Estimates, from a fitted model

ML-estimated conductivity effective mass of electrons [m₀]
Mg6Cd3Ge3As10: 0.15
P21/c Rh0.1Co0.9As2: 1.0
Ge0.99Pb0.01S2: 1.3
Cr5AgS8: 0.58
InAlZn3O6: 0.29
KCdSb: 0.09
Zn0.9Mg0.1Se: 0.15
Ca3GaBiO6: 0.65
Li5NbTeO8: 2.1
Zn2Ge: 0.14
RbYTe3O8: 1.4
SrPBrO2: 1.1
lutetium(III) telluride: 0.38
Rb3Li3BiSeBr7: 0.56
NZnSb: 0.20
CdIn8Se13: 0.14